Surrogate-model predictions for possibly hypothetical materials (not calculations)

Calculations on the Si<sub>0.8</sub>Ga<sub>0.2</sub>O<sub>1.38</sub>N<sub>0.35</sub>/SiGe heterojunction with ML-r²SCAN with hybrid band edges (remark: a learned potential made the glass; this method failed a lab check) yield a conduction band offset (CBO, Si<sub>0.8</sub>Ga<sub>0.2</sub>O<sub>1.38</sub>N<sub>0.35</sub> minus SiGe) of 2.5 eV.
Calculations on the (001) B<sub>2</sub>CaS<sub>4</sub> surface [P2<sub>1</sub>/c, monoclinic] with ML-r2SCAN yield a γ<sub>surf</sub> of 0.3 J/m².